Surrogate-model predictions

estimated r²SCAN+rVV10 predicts that R-3 MgPdF6(01-12) on I4/mmm Li2CN2(101) has a work of separation W<sub>sep</sub> of 0.75 J/m2.